Estimated by a model fitted to DFT

We ran ML-estimated r²SCAN+rVV10 on a film of L12 ScRh3(100) on tetragonal CoGa3(001) and found that its interface separation energy is 4.89 J m-2.
We ran ML-estimated r²SCAN+rVV10 on a film of cubic LuPd(111) on hexagonal Pt2Ge(10-10) and found that its interface separation energy is 3.95 J m-2.
We ran ML-estimated r²SCAN+rVV10 on Sb(0001) in contact with corundum-structured Al2O3(11−20) (remark: this method failed a lab check: a work of adhesion's change between two substrates) and found that its work of interfacial separation per unit area is 0.33 J m-2.
We ran ML-estimated r²SCAN+rVV10 on a film of loellingite FeAs2(001) on γ-Ca2GeO4(010) and found that its interface separation energy is 1.18 J m-2.
When a film of hexagonal V2AlC(0001) on full-Heusler Co2MnGe(100) is calculated with ML-estimated r²SCAN+rVV10, the interface separation energy is 5.44 J m-2.
When a film of CsCl-type VTc(110) on hexagonal Ti2AlC(0001) is calculated with ML-estimated r²SCAN+rVV10, the interface separation energy is 5.18 J m-2.
We ran ML-estimated r²SCAN+rVV10 on a film of tetragonal Mo2N(001) on tetragonal Y2BiO2(001) and found that its interface separation energy is 2.22 J m-2.
We ran ML-estimated r²SCAN+rVV10 on P-6m2 LiPd(10-10) on Pnma Ca2Si(100) (remark: this method failed a lab check: work of separation) and found that its interface separation energy is 1.91 J m-2.